ML estimates for known or invented materials (not first-principles results)

## Ge0.84375Si0.15625/Ge0.6875Si0.3125, strained to GaAs (001)
ML-HSE06 + SOC results
remark: this method failed a lab check
conduction band offset (Si0.3125Ge0.6875 relative to Si0.15625Ge0.84375): -0.12 eV

## Ge0.46875Si0.53125/Ge0.125Si0.875, strained to GaAs (110)
ML-HSE06 + SOC results
remark: this method failed a lab check
conduction band offset (Si0.875Ge0.125 relative to Si0.53125Ge0.46875): -0.22 eV

## Mg0.625Hg0.375S/Si0.46875Ge0.40625Sn0.125, strained to GaAs (001)
ML-HSE06 + SOC results
remark: this method failed a lab check
conduction band offset (Si0.46875Ge0.40625Sn0.125 relative to Hg0.375Mg0.625S): 0.35 eV

## Ge0.53125Si0.46875/Ge0.5Si0.5, strained to Si (110)
ML-HSE06 + SOC results
remark: this method failed a lab check
conduction band offset (Si0.5Ge0.5 relative to Si0.46875Ge0.53125): -0.01 eV